ML-r²SCAN+rVV10 predicts that a Ga3SbS6(0 0 1) slab (space group P21/m, no. 11) (from the bulk band edges) has an ionization potential of 6.17 eV. ML-r2SCAN predicts that In2AuBe2 (space group P4/mbm, no. 127) has a predicted band gap of 0.00 eV. ML-r2SCAN gives amorphous In33Sn26Ga22Si19 oxide (remark: a learned potential made the glass) a static dielectric constant of 12.2. ML-r²SCAN+U gives a Ni2Mn3LiF11(0 0 1) slab (space group P21212, no. 18) (from the bulk band edges) an ionization potential of 6.20 eV.